ML-r²SCAN gives monoclinic YTa<sub>44</sub>B<sub>90</sub> [C2/m, #12] an elastic constant (C13) of 184 GPa.